Estimated by a model fitted to DFT

| crystal | case | functional | result |
|---|---|---|---|
| m-HfO2 | potassium interstitial next to interstitial manganese | ML-predicted HSE06 | binding energy (positive if they attract) (K_i(+1) + Mn_i(+4) → K_i–Mn_i(+5)) -0.64 eV |
| rock-salt MgO | nearest-neighbor pair of a sodium interstitial and substitutional germanium on the magnesium sublattice | ML-predicted HSE06 | pair binding energy (Ge_Mg(-2) + Na_i(+1) + e⁻ → Ge_Mg–Na_i(-2)) 1.38 eV |